BaMg2Si2O7 (Cmcm) by ML-r²SCAN, quasi-harmonic to first order => mean linear thermal expansion at 300 K by r2SCAN 6.1 10⁻⁶/K
Sc3Ga5O12 (Ia-3d) by ML-r²SCAN, quasi-harmonic to first order => mean linear thermal expansion at 300 K by r2SCAN 9.1 10⁻⁶/K
Cu6P2Se5S3 (Pm) by ML-r²SCAN+rVV10, quasi-harmonic to first order => mean linear thermal expansion at 300 K by r2SCAN 12.5 10⁻⁶/K
In16CAs15 (Cm) by ML-r²SCAN+rVV10, quasi-harmonic to first order => mean linear thermal expansion at 300 K by r2SCAN 5.0 10⁻⁶/K
BaLaY3Si3O13 (C2/m) by ML-r2SCAN => mean linear thermal expansion at 300 K 8.0 ppm/K
Lu3AsSe3 (I4132) by ML-r²SCAN+rVV10 => mean linear thermal expansion at 300 K 10.4 ppm/K
Zn3MgTe4 (I-42m) by ML-r²SCAN+rVV10, quasi-harmonic to first order => mean linear thermal expansion at 300 K by r2SCAN 7.6 10⁻⁶/K
K8Pd6Se13 (R-3m) by ML-r2SCAN => mean linear thermal expansion at 300 K 20.8 ppm/K
Sc2InZn2 (P4/mbm) by ML-r²SCAN, quasi-harmonic to first order => mean linear thermal expansion at 300 K by r2SCAN 14.2 10⁻⁶/K
Co3Pt7 (C2/m) by ML-r²SCAN, quasi-harmonic to first order => mean linear thermal expansion at 300 K by r2SCAN 10.3 10⁻⁶/K
Mg3NiSi4P8 (C2) by ML-r²SCAN+rVV10, quasi-harmonic to first order => mean linear thermal expansion at 300 K by r2SCAN 4.4 10⁻⁶/K
CaZn4Se5 (I-4) by ML-r²SCAN+rVV10, quasi-harmonic to first order => mean linear thermal expansion at 300 K by r2SCAN 6.3 10⁻⁶/K
Ga8Si2GeSb4 (P-4m2) by ML-r2SCAN => mean linear thermal expansion at 300 K 7.1 ppm/K
ZrBeFeCo2Ge3 (C2/m) by ML-r²SCAN, quasi-harmonic to first order => mean linear thermal expansion at 300 K by r2SCAN 10.8 10⁻⁶/K
Ag2AlSnS4 (I-4) by ML-r2SCAN => mean linear thermal expansion at 300 K 8.1 ppm/K
LaY2Sc5Pd7Au (Amm2) by ML-r2SCAN => mean linear thermal expansion at 300 K 12.2 ppm/K
Fe5GeIn4 (Pmm2) by ML-r²SCAN, quasi-harmonic to first order => mean linear thermal expansion at 300 K by r2SCAN 15.8 10⁻⁶/K
BaCo2Si2 (I4/mmm) by ML-r²SCAN, quasi-harmonic to first order => mean linear thermal expansion at 300 K by r2SCAN 10.4 10⁻⁶/K
Hf4Ta6CoSi2C6 (Cmcm) by ML-r²SCAN+rVV10, quasi-harmonic to first order => mean linear thermal expansion at 300 K by r2SCAN 5.6 10⁻⁶/K
Y10V2SiGe4As5 (P4/nmm) by ML-r²SCAN, quasi-harmonic to first order => mean linear thermal expansion at 300 K by r2SCAN 10.2 10⁻⁶/K
KSrRu (P4/m) by ML-r²SCAN, quasi-harmonic to first order => mean linear thermal expansion at 300 K by r2SCAN 21.8 10⁻⁶/K
Sc7GaSb8 (F-43m) by ML-r²SCAN+rVV10 => mean linear thermal expansion at 300 K 7.1 ppm/K
Ca4HfZrO8 (P312) by ML-r²SCAN, quasi-harmonic to first order => mean linear thermal expansion at 300 K by r2SCAN 9.2 10⁻⁶/K
AlTaO4 (Pbcn) by ML-r²SCAN, quasi-harmonic to first order => mean linear thermal expansion at 300 K by r2SCAN 4.3 10⁻⁶/K